# Surrogate-model predictions for materials that may not exist (not calculations)

With ML-r2SCAN+rVV10, we obtain for AlSi2Se6 (I-42d, #122) (remark: without LO-TO splitting) a top zone-centre optical mode of 480 cm-1.
With ML-DFT (r2SCAN), we obtain for Sc2MnAgRhSe6 (P1) a hole eff. mass of 1.30 m0.